Estimated by a model fitted to DFT

surrogate HSE06 run on monoclinic HfO2, Li_Hf-Ni_i pair finished: binding energy in the neutral charge state = 5.9 eV
estimated HSE06 run on cubic GaAs, silicon on the gallium site next to a beryllium interstitial finished: binding energy with pair and constituents neutral = 0.4 eV
ML-HSE06 run on 4H-SiC, substitutional Bi on the C sublattice beside As at a Si site finished: reaction energy gain for As_Si(+1) + Bi_C(-1) → As_Si–Bi_C(0) = 0.92 eV
ML-estimated HSE06 run on wurtzite AlN, K_Al-V_Al pair finished: binding energy for K_Al(0) + v_Al(+1) → K_Al–v_Al(+1) = 3.2 eV